Machine-learning estimates, not calculations

Crystal; Method; Remark; W_sep [J/m2]
AgMg(110) on Ni2Si(100) (Co2Si structure); surrogate r²SCAN+rVV10; this method has passed no lab check, and failed one on pairs that react; 2.51
cubic Mo3Si(111) on top of rhombohedral Sb2TeSe2(0001); surrogate r²SCAN+rVV10; this method failed a lab check: work of separation; 2.57
Au(001) on TiSi-ended Ti5Si3(0001) (Mn5Si3 structure); surrogate r²SCAN+rVV10; this method has passed no lab check, and failed one on pairs that react; 2.77
cubic HfW2(100) on top of cubic SrO(100); surrogate r²SCAN+rVV10; this method failed a lab check: work of separation; 1.91
cubic ScNi2(111) on top of tetragonal TiSb2(110); surrogate r²SCAN+rVV10; -; 3.02
Ce(001) in contact with La2SiO5(100) (X1 oxyorthosilicate structure); surrogate r²SCAN+rVV10; this method failed a lab check: a work of adhesion's change between two substrates; 1.22
Pnma NiGe(101) on R-3m Bi(0001); surrogate r²SCAN+rVV10; -; 1.08
cubic Mo(110) on top of tetragonal BaCu2O2(001); surrogate r²SCAN+rVV10; this method failed a lab check: work of separation; 1.86
P21/m V2O5(001) on I4/mmm Ba2PbO4(112); surrogate r²SCAN+rVV10; -; 0.6
rhombohedral NdAlO3(01-12) on top of cubic BeTe(110); surrogate r²SCAN+rVV10; -; 0.76
rhombohedral Ti8C5(01-12) on top of cubic Ta(110); surrogate r²SCAN+rVV10; -; 4.01
hexagonal Ti2GaN(0001) on top of cubic CdF2(111); surrogate r²SCAN+rVV10; this method failed a lab check: work of separation; 3.43